Calculated results with some random noise added

Calculations on the +2 state of interstitially diffusing Ge in bixbyite In2O3 with approximate HSE06 yield a kinetic barrier to long-range diffusion (in all three dimensions) of 0.72 eV.

With approximate r2SCAN, we obtain for the 0 state of diffusing Si interstitials in GaP (F-43m) (zinc-blende) an activation energy for migration (in all three dimensions) of 1.02 eV.

With approximate HSE06, we obtain for a vacancy left by a missing Ga atom next to Be on the Ga sublattice in wurtzite GaN (P63mc) (remark: Be_Ga–v_Ga(+1) can rearrange into a lower defect; the host may rearrange around Be_Ga–v_Ga(+1); Be_Ga–v_Ga(0) can rearrange into a lower defect; Be_Ga–v_Ga can rearrange into a lower defect) a +1/0 ionization level above the VBM of 0.33 eV.

Calculations on a vacancy left by a missing Si atom next to one O atom in place of a host C atom in 4H-SiC (P63mc) with approximate HSE06 (remark: v_Si can rearrange into a lower defect) yield a binding energy (positive if they attract) (O_C(0) + v_Si(-1) → O_C–v_Si(-1)) of 5.05 eV.

With approximate HSE06, we obtain for a complex of a silicon atom occupying a lanthanum site and substitutional silicon on the lanthanum sublattice in hexagonal La2O3 (P-3m1) a binding energy for all-neutral constituents of 0.96 eV.

Calculations on the Y_Al-Zr_Al complex in w-AlN with approximate HSE06 yield a ε(+1/0) above the valence band maximum of 4.24 eV.

Calculations on Mg on the Si sublattice immediately neighbouring Zr substituting for Si in α-quartz SiO2 with approximate HSE06 yield an equilibrium binding energy at mid-gap of -0.28 eV.

With approximate DFT-r2SCAN, we obtain for vanadium diffusing interstitially in BAs (boron arsenide) (#216) (zinc-blende, charge state 0, unpaired electrons: 1) (remark: If the spin changes on the way, to 3 unpaired electrons, the barrier in r2SCAN could be as low as 2.75 eV; If the spin changes on the way, to 3 unpaired electrons, the barrier in HSE06 could be as low as 2.60 eV) a 3D migration barrier of 3 eV.

Calculations on a nearest-neighbor pair of an O interstitial and a H_i interstitial in corundum (Al2O3) with approximate HSE06 yield a binding energy (positive if they attract) (between neutral defects) of 2.44 eV.

With approximate HSE06, we obtain for Ti migration by the interstitial mechanism in HfO2 (P21/c) (monoclinic, charge +2) (remark: If the spin changes on the way, to 2 unpaired electrons, the barrier in r2SCAN could be as low as 2.66 eV; If the spin changes on the way, to 2 unpaired electrons, the barrier in HSE06 could be as low as 2.61 eV) a migration barrier (along [1 0 1]) of 2.93 eV.

With approximate HSE06, we obtain for a vacancy left by a missing Sn atom in the first coordination shell of the O monovacancy in romarchite (SnO) a binding energy for all-neutral constituents of 1.84 eV.

Calculations on Sc_Zn + V_Zn complex with charge -1 in ZnS (zinc-blende) with approximate r2SCAN yield an activation energy for migration (in all three dimensions) of 1.4 eV.

Calculations on Cl on S's site next to a vacancy of W in bulk 2H-WS2 with approximate HSE06 yield a binding energy (positive if they attract) (Cl_S(0) + v_W(-2) → Cl_S–v_W(-2)) of 3.03 eV.

Calculations on a vacant As site with one Be atom in place of a host Ga atom as its nearest neighbour in CuAu-I ordered InGaAs2 (P-4m2) (an ordered alloy) with approximate HSE06 yield a binding energy in the neutral charge state of 0.99 eV.

Calculations on the Li interstitial, q = +1 in ZrO2 (P21/c) (monoclinic) with approximate HSE06 yield an activation energy for migration (within the (1 0 0) plane) of 0.62 eV.

With approximate r2SCAN, we obtain for mobile interstitial Al in charge state +1 in Si (Fd-3m) (diamond-cubic) a migration barrier (at least along [1 0 -1]) of 1.35 eV.